Learned estimates of DFT results (not simulated directly)

With ML-r2SCAN+rVV10, we obtain for amorphous Mg67Si33 oxynitride with 44% N (remark: a learned potential made the glass) a formation energy of -2.1 eV atom⁻¹.

With ML-r2SCAN+rVV10, we obtain for a-ZrO2-TiO2-Al2O3-HfO2 (31.6 mol% TiO2, 23.7 mol% HfO2 and 13 mol% Al2O3, balance ZrO2) (remark: a learned potential made the glass) a formation energy of -3.5 eV atom⁻¹.

With ML-r2SCAN+rVV10, we obtain for amorphous SiO2/La2O3-doped Al2O3 (18.2 mol% SiO2 and 4.5 mol% La2O3) (remark: a learned potential made the glass) a formation energy of -3.2 eV atom⁻¹.

Calculations on amorphous Bi2O3/B2O3-doped MgO (13.4 mol% Bi2O3 and 8.5 mol% B2O3) with ML-r2SCAN+rVV10 (remark: a learned potential made the glass) yield a formation energy of -2.4 eV atom⁻¹.

Calculations on amorphous In73Sn27 oxide with ML-r2SCAN+rVV10 (remark: a learned potential made the glass) yield a formation energy of -1.8 eV atom⁻¹.

With ML-r2SCAN+rVV10, we obtain for a-TeO2-SiO2 (42 mol% SiO2, balance TeO2) (remark: a learned potential made the glass) a formation energy of -1.8 eV atom⁻¹.

With ML-r2SCAN+rVV10, we obtain for a-Si0.93H0.07 (2.281 g/cm3) (remark: a learned potential made the glass) a formation energy of 0.3 eV atom⁻¹.

Calculations on a-Se71As13Ge11Sb5 with ML-r2SCAN+rVV10 (remark: a learned potential made the glass) yield a formation energy of -0.1 eV atom⁻¹.

With ML-r2SCAN+rVV10, we obtain for amorphous Ga67Hf20Zn9Ge4 oxide (remark: a learned potential made the glass) a formation energy of -2.4 eV atom⁻¹.

Calculations on a-La0.73Al0.27O0.93N0.38 with ML-r2SCAN+rVV10 (remark: a learned potential made the glass) yield a formation energy of -2.9 eV atom⁻¹.

With ML-r2SCAN+rVV10, we obtain for a-Al0.54Si0.23Zr0.16Hf0.07O0.96N0.52 (remark: a learned potential made the glass) a formation energy of -2.5 eV atom⁻¹.

With ML-r2SCAN+rVV10, we obtain for a-Al0.76Si0.19Ti0.05O0.65N0.65 (remark: a learned potential made the glass) a formation energy of -2.2 eV atom⁻¹.

With ML-DFT-r2SCAN, we obtain for Fe72P23Cr5 metallic glass (remark: a learned potential made the glass) a formation energy of -0.1 eV atom⁻¹.

With ML-r2SCAN+rVV10, we obtain for amorphous Ta58Mg42 oxide (remark: a learned potential made the glass) a formation energy of -3.0 eV atom⁻¹.

Calculations on amorphous Si75Ca25 oxynitride with 23% N with ML-r2SCAN+rVV10 (remark: a learned potential made the glass) yield a formation energy of -2.6 eV atom⁻¹.

With ML-r2SCAN+rVV10, we obtain for amorphous B85Al15 oxynitride with 61% N (remark: a learned potential made the glass) a formation energy of -1.6 eV atom⁻¹.

Calculations on a-Lu2O3-ZrO2-TiO2 (35.1 mol% ZrO2 and 12.2 mol% TiO2, balance Lu2O3) with ML-r2SCAN+rVV10 (remark: a learned potential made the glass) yield a formation energy of -3.7 eV atom⁻¹.

Calculations on amorphous Zr39Mo53Ni8 with ML-DFT-r2SCAN (remark: a learned potential made the glass) yield a formation energy of 0.1 eV atom⁻¹.

Calculations on amorphous Te60Ge8P32 with ML-r2SCAN+rVV10 (remark: a learned potential made the glass) yield a formation energy of 0.1 eV atom⁻¹.

Calculations on a-SiO2-HfO2 (49 mol% HfO2, balance SiO2) with ML-r2SCAN+rVV10 (remark: a learned potential made the glass) yield a formation energy of -3.3 eV atom⁻¹.

Calculations on a-Si0.68Ca0.16Al0.16O0.26N with ML-r2SCAN+rVV10 (remark: a learned potential made the glass) yield a formation energy of -1.6 eV atom⁻¹.

With ML-r2SCAN+rVV10, we obtain for a-Ge55Te27Se18 (remark: a learned potential made the glass) a formation energy of 0.0 eV atom⁻¹.

With ML-r2SCAN+rVV10, we obtain for amorphous Zr66La34 oxynitride with 30% N (remark: a learned potential made the glass) a formation energy of -3.1 eV atom⁻¹.

With ML-r2SCAN+rVV10, we obtain for a-Al2O3-HfO2 (48.5 mol% HfO2, balance Al2O3) (remark: a learned potential made the glass) a formation energy of -3.4 eV atom⁻¹.

With ML-r2SCAN+rVV10, we obtain for a-Sb54Se39As7 (remark: a learned potential made the glass) a formation energy of -0.1 eV atom⁻¹.

With ML-r2SCAN+rVV10, we obtain for amorphous Cu58Mg28La14 oxynitride with 50% N (remark: a learned potential made the glass) a formation energy of -1.2 eV atom⁻¹.

With ML-r2SCAN+rVV10, we obtain for amorphous SiO2/Al2O3-doped SnO2 (16 mol% SiO2 and 6.4 mol% Al2O3) (remark: a learned potential made the glass) a formation energy of -2.0 eV atom⁻¹.

With ML-r2SCAN+rVV10, we obtain for a-Si0.39C0.61 (2.462 g/cm3) (remark: a learned potential made the glass) a formation energy of 0.5 eV atom⁻¹.

With ML-r2SCAN+rVV10, we obtain for a-Se57As34S9 (remark: a learned potential made the glass) a formation energy of 0.0 eV atom⁻¹.

With ML-r2SCAN+rVV10, we obtain for amorphous Ga80Mg20 oxide (remark: a learned potential made the glass) a formation energy of -2.2 eV atom⁻¹.

With ML-DFT-r2SCAN, we obtain for amorphous Fe65Co18P13W4 (remark: a learned potential made the glass) a formation energy of 0.0 eV atom⁻¹.

With ML-DFT-r2SCAN, we obtain for Mo57B33Ti10 metallic glass (remark: a learned potential made the glass) a formation energy of -0.1 eV atom⁻¹.